A fitted model's guesses for materials that may not exist

ML-HSE run on LiTl2PaSe4 (#10) finished: estimated band gap = 1.32 eV
ML-HSE06+D3 run on Zr4Sc3As3Se8 (#143) finished: estimated band gap = 0.16 eV
ML-HSE run on strontium pentafluoroaluminate (SrAlF5) (#15) finished: estimated band gap = 9.42 eV
ML-HSE run on CsAgPt3Se4 (P6/mmm) finished: estimated band gap = 1.49 eV
ML-HSE run on Ba6Te3Se2S (C2/m) finished: estimated band gap = 2.37 eV
ML-HSE run on Ca2AlNaO6 (#123) finished: estimated band gap = 3.43 eV
ML-HSE run on BaLaCu2As2 (P-3m1) finished: estimated band gap = 0.00 eV
ML-HSE run on AgIn3As2Se2 (#115) finished: estimated band gap = 0.51 eV
ML-HSE run on Rh7Ir3 (#12) finished: estimated band gap = 0.00 eV
ML-HSE run on Mg2AlHO3 (#107) finished: estimated band gap = 5.81 eV
ML-HSE run on ScTlP (#194) finished: estimated band gap = 0.00 eV
ML-HSE run on In7As5Te3 (#156) finished: estimated band gap = 0.51 eV